Properties predicted by machine learning for known or invented materials (not first-principles results).

With ML-r²SCAN, we obtain for the (110) surface of Zr3Al9Ni2Ge4 in Cmc21 an electron work function of 4.25 eV.

Calculations on Y2Cu7Al3 in P2/m with ML-r²SCAN yield a modulus of rigidity of 62 GPa.

With ML-r2SCAN with HSE06's shift, we obtain for glassy Ga0.04Ge0.23Te0.22Se0.51 (remark: a learned potential made the glass; this method failed a lab check) a predicted E_Tauc of 1.18 eV.

With ML-r²SCAN, we obtain for monoclinic Zr4GeN3 in C2/m a bulk resistivity at room temperature of 44.2 μΩ cm.

Calculations on tetragonal In5MnLi2Si3 in I4/mmm with ML-r²SCAN yield a bulk modulus K of 53 GPa.

With an ML model of a learned potential, we obtain for glassy Si0.08As0.17Te0.36S0.39 a mass density ρm of 3.93 g/cm³.

With ML-r2SCAN+rVV10 with HSE06 band edges, we obtain for a vacant uranium site in monoclinic UY2Rb2Te6 in C2/m (in the growth that favours it most) (remark: further charges may be stable) an E_form (EF at midgap) of 1.99 eV.

With ML-r2SCAN+rVV10 with HSE06 band edges, we obtain for an yttrium dopant on a cadmium site in stannite SnCdCu2Te4 (remark: further charges may be stable) an E(+/0) - E_VBM of 0.67 eV.

Calculations on a (0 1 0) slab of orthorhombic Cd3P2O8 in Cmce (from the bulk band edges) with ML-HSE yield an E_vac − E_VBM of 8.51 eV.

Calculations on Ta2Nb3Ru in Cmmm with ML-r²SCAN yield a plasma frequency ωp of 5.90 eV.

With ML-r²SCAN, we obtain for orthorhombic PbSr3Se4 in Cmmm (remark: without LO-TO splitting) a maximum zone-center phonon frequency (no LO-TO splitting) of 165 cm⁻¹.

With ML-r²SCAN, we obtain for a neutral S vacancy in AgTlTeS3 in P21/m (S-rich) a defect formation energy of 0.68 eV.

Calculations on orthorhombic CuTaPO6 in Immm (at 300 K) with ML-r²SCAN yield a lattice thermal conductivity κl in the absence of isotopic disorder of 6.5 W m⁻¹ K⁻¹.

With ML-r2SCAN with hybrid band edges, we obtain for amorphous Mg0.8P0.2O1.3 on SiGe3 (remark: a learned potential made the glass; this method failed a lab check) an electron tunneling barrier of 2.85 eV.

With ML-r²SCAN, we obtain for paired Bi-on-Ba and Ba-on-Bi antisites in rhombohedral Ba6BiAlB6O18 in R-3 (charge: 0) a formation energy of a pair of neighbouring anti-site defects of 0.63 eV.

Calculations on triclinic Er3RbFr2Te2O4 in P-1 with ML-HSE (remark: 4f levels left out) yield a predicted bandgap of 2.50 eV.